Estimates for ideal, clean interfaces

At the ML-r2SCAN+rVV10 level, orthorhombic HfTe<sub>5</sub>(021) on an orthorhombic TlF(001) substrate (remark: this method failed a lab check: work of separation) shows a work of separation of 0.26 J m⁻². At the ML-r2SCAN+rVV10 level, orthorhombic TiGe<sub>2</sub>(111) on a β-WP<sub>2</sub>(021) substrate shows a work of separation of 1.43 J m⁻². According to ML-r2SCAN+rVV10, hexagonal BeO(10-10) on an orthorhombic MgGeN<sub>2</sub>(120) substrate has a work of separation of 1.34 J m⁻². According to ML-r2SCAN+rVV10, the CrB-structured NbB(111)/CoAl(110) interface (remark: this method has passed no lab check, and failed one on pairs that react) has a work of separation of 4.09 J m⁻². According to ML-r2SCAN+rVV10, cubic TiN(100) on a cubic Ag<sub>2</sub>O(100) substrate (remark: this method failed a lab check: work of separation) has a work of separation of 2.62 J m⁻². According to ML-r2SCAN+rVV10, tetragonal InGaSb<sub>2</sub>(001) [zincblende (100)] on a tetragonal HgCdTe<sub>2</sub>(001) [zincblende (100)] substrate has a work of separation of 0.62 J m⁻². According to ML-r2SCAN+rVV10, hexagonal LaCu<sub>2</sub>(10-10) on a bcc Mo(111) substrate has a work of separation of 3.8 J m⁻². At the ML-r2SCAN+rVV10 level, monoclinic Cu<sub>2</sub>SiSe<sub>3</sub>(010) on a cubic Ag<sub>2</sub>O(110) substrate shows a work of separation of 0.91 J m⁻². According to ML-r2SCAN+rVV10, Pnnm Pd2B(010) on Im-3m Ta(100) has a work of separation of 4.42 J m⁻². At the ML-r2SCAN+rVV10 level, Pbcn Mo2C(010) on Fm-3m Ag(100) shows a work of separation of 2.65 J m⁻². According to ML-r2SCAN+rVV10, hexagonal SrAs(10-10) on a tetragonal PbClF(001) substrate has a work of separation of 0.84 J m⁻². At the ML-r2SCAN+rVV10 level, L12 VIr<sub>3</sub>(110) on an orthorhombic Sb<sub>2</sub>S<sub>3</sub>(100) substrate (remark: this method failed a lab check: work of separation) shows a work of separation of 2.57 J m⁻². According to ML-r2SCAN+rVV10, PbFCl-type CaHBr(001) on an antifluorite Li<sub>2</sub>O(111) substrate has a work of separation of 0.21 J m⁻². At the ML-r2SCAN+rVV10 level, Pm-3m PrB6(111) on Fm-3m RbH(100) (remark: this method failed a lab check: work of separation) shows a work of separation of 0.52 J m⁻². At the ML-r2SCAN+rVV10 level, Sr(001) on BeO(11−20) (wurtzite structure) (remark: this method failed a lab check: a work of adhesion's change between two substrates) shows a work of separation of 0.47 J m⁻². At the ML-r2SCAN+rVV10 level, B2 HoMg(110) on an orthorhombic AlGaN<sub>2</sub>(010) [wurtzite (10-10)] substrate (remark: this method failed a lab check: work of separation) shows a work of separation of 2.77 J m⁻². At the ML-r2SCAN+rVV10 level, AlB2-type YSi<sub>2</sub>(11-20) on an antiperovskite Sr<sub>3</sub>BiN(110) substrate (remark: this method failed a lab check: work of separation) shows a work of separation of 0.83 J m⁻². According to ML-r2SCAN+rVV10, P-6m2 WN(0001) on Fm-3m Co2MnSn(111) has a work of separation of 5.87 J m⁻². According to ML-r2SCAN+rVV10, rutile IrO<sub>2</sub>(110) on a cubic RbCaF<sub>3</sub>(100) substrate (remark: this method failed a lab check: work of separation) has a work of separation of 1.55 J m⁻². According to ML-r2SCAN+rVV10, R-3m KLaS2(10-14) on Fd-3m Si(100) has a work of separation of 0.82 J m⁻². At the ML-r2SCAN+rVV10 level, hexagonal CrSi<sub>2</sub>(10-10) on a zircon-type HfSiO<sub>4</sub>(101) substrate shows a work of separation of 1.77 J m⁻². At the ML-r2SCAN+rVV10 level, monoclinic NbAs<sub>2</sub>(001) on a monoclinic MoO<sub>2</sub>(010) substrate shows a work of separation of 2 J m⁻². According to ML-r2SCAN+rVV10, loellingite FeAs<sub>2</sub>(101) on a tetragonal NaMgAs(001) substrate has a work of separation of 0.67 J m⁻². According to ML-r2SCAN+rVV10, cubic LuMg(100) on a cubic FeCo(110) substrate has a work of separation of 3.43 J m⁻².